Estimates, from a fitted model

# ML-estimated volume per atom V₀ [Å³]; ML-estimated Debye temperature [kelvins]; ML-estimated hardness [gigapascals]; ML-estimated modulus of compression [gigapascals]
RuP3: 15.21, 570, 13.1, 165
CsBe0.8Sn0.2F3 [Pnma]: 18.50, 200, 1.74, 19.8
Cd2Na3: 29.6, 170, 0.75, 17.0
Rh2C2: 10.34, 460, 11.9, 253
V4LuKO12: 14.88, 340, 5.1, 58
AlNiH3MoO7: 10.29, 460, 4.77, 64
CsSiS3: 29.4, 160, 1.23, 12.9
LaB4Ir3: 12.64, 360, 15.2, 237